Estimates, from a fitted model

Columns: ML-estimated highest Raman-active frequency [THz]; ML-estimated atomic volume [Å³]; ML-estimated enthalpy of formation [eV per atom]; ML-estimated modulus of rigidity [GPa]
Y3Te4ClO12 | 23.0, 16.26, -2.29, 28.0
Ba2CuSeO6 | 24.4, 14.47, -2.00, 35.0
Er3SnPb | 5.45, 27.4, -0.71, 43.5
CeTi4Re | 9.16, 19.10, -0.16, 33.7
HoTl2SI3 | 6.96, 35.9, -1.18, 9.5
Mg0.994Cr0.57Al0.003O5.431 | 33.0, 14.13, -1.39, 20.0
Lu2Se3 | 5.98, 27.0, -2.02, 28.7
Pr2K0.6Cu0.4O4 | 18.1, 14.96, -3.04, 52
Cd2KIO6 | 20.8, 15.06, -1.16, 30.9
NdScTe3 | 6.40, 30.0, -1.55, 26.5
Cu(BrO3)2 | 27.8, 14.68, -0.17, 14.9
cubic Cs2AgBi0.97Tb0.03Cl6 (space group No. 225) | 8.39, 31.5, -1.54, 9.6
EuAg2Cl4 | 7.00, 25.0, -1.59, 9.9
Bi0.95Nd0.05 | 3.32, 33.3, -0.07, 13.1
orthorhombic Hf3B3C (space group No. 63) | 25.9, 11.53, -1.01, 183
GdBi3(BO3)4 | 38.1, 12.51, -2.30, 39.1
In0.42Al0.58N | 22.9, 12.24, -0.95, 93
InNi2AsO6 | 23.7, 10.87, -1.54, 70
Ga4Sb2O9 | 26.2, 12.93, -1.94, 44.1
SbSiAu | 12.1, 23.0, -0.07, 30.5
Mn2Ga2O5 | 20.0, 11.11, -2.18, 64
K3ScBr6 (space group R-3) | 7.39, 34.4, -2.02, 7.5
KYSe2 | 5.95, 28.6, -2.02, 24.9
B2Ca | 22.0, 12.72, -0.39, 92
Ba3InO | 4.55, 33.1, -1.42, 16.9
Ag3GeNF4 | 23.2, 14.57, -1.23, 11.7
GaAs0.79P0.21 | 10.5, 22.1, -0.44, 48.1
ordered Na0.5K0.5H | 20.2, 18.38, -0.27, 13.6
MnZn2MoO6 | 24.3, 12.33, -1.95, 37.6
PdV2S6 | 13.0, 17.66, -0.75, 24.8
CaGe2As2 | 7.58, 22.5, -0.49, 37.8
cubic Zn0.8Fe0.2Se (space group No. 216) | 7.24, 22.7, -0.75, 25.3